Machine-learning estimates, not calculations

We ran ML-predicted r²SCAN+rVV10 on Be(0001) deposited on LiTaO3(11−20) (remark: this method failed a lab check: a work of adhesion's change between two substrates) and found that its work of separation is 1.28 J/m². We ran ML-predicted r²SCAN+rVV10 on CuInO2(11-20) (R-3m) on a SrTiO3(110) (Pm-3m) substrate and found that its work of separation is 1.06 J/m². When P-3m1 PtTe2(0001) on Fm-3m ThSe(100) is calculated with ML-predicted r²SCAN+rVV10, the work of separation is 1.05 J/m². We ran ML-predicted r²SCAN+rVV10 on Ru(0001) (P6_3/mmc) on a TbPO4(100) (I4_1/amd) substrate (remark: this method failed a lab check: work of separation) and found that its work of separation is 1.01 J/m².